# Machine-learning estimates for known or invented materials (not simulated directly)

| formula | space group | method | bulk elastic modulus [GPa] |
|---|---|---|---|
| La3MgO | Cmmm | ML-DFT (r2SCAN) | 51 |
| TePd2ZnAs | I4mm | ML-DFT (r2SCAN) | 92 |